ML estimates:

ML-r2SCAN+U predicts that NiCoO3 (space group P-1) (remark: without LO-TO splitting) has a highest Γ-point phonon frequency of 656 1/cm.